Machine-learning estimates, not calculations

hexagonal Ti(10-10) covered by NaCl-type InTe(100) was studied in surrogate r²SCAN+rVV10, where its work of separation equals 2.38 J/m². α-Ga(100) covered by face-centered cubic Pb(110) was studied in surrogate r²SCAN+rVV10, where its work of separation equals 1.04 J/m². orthorhombic ZnGeN2(100) covered by orthorhombic Nb2B3(010) was studied in surrogate r²SCAN+rVV10 (remark: this method failed a lab check: work of separation), where its work of separation equals 3.07 J/m². Within surrogate r²SCAN+rVV10, Pnma LaGaO3(110) on C2/c Nb2O5(100) is found to have a work of separation of 1.6 J/m². Within surrogate r²SCAN+rVV10, double perovskite Ca3WO6(001) covered by cubic GaP(110) is found to have a work of separation of 1.24 J/m². Within surrogate r²SCAN+rVV10, cubic TiN(100) covered by rhombohedral Bi4Se3(0001) is found to have a work of separation of 0.65 J/m². hexagonal close-packed Os(10-11) covered by rhombohedral Y2C(0001) was studied in surrogate r²SCAN+rVV10, where its work of separation equals 3.89 J/m². orthorhombic Hf3AlN(001) covered by orthorhombic NiSi(111) was studied in surrogate r²SCAN+rVV10, where its work of separation equals 4.67 J/m². R-3m SmSI(0001) on Fm-3m K2PdCl6(111) was studied in surrogate r²SCAN+rVV10, where its work of separation equals 0.18 J/m². Sr(001) in contact with NbC(110) was studied in surrogate r²SCAN+rVV10 (remark: this method has passed no lab check, and failed one on pairs that react), where its work of separation equals 2.42 J/m². Within surrogate r²SCAN+rVV10, orthorhombic IrSi(011) covered by CuAu-type NbIr(101) is found to have a work of separation of 3.81 J/m². rhombohedral Y2C(0001) covered by hexagonal Ta2GaC(0001) was studied in surrogate r²SCAN+rVV10, where its work of separation equals 3.17 J/m².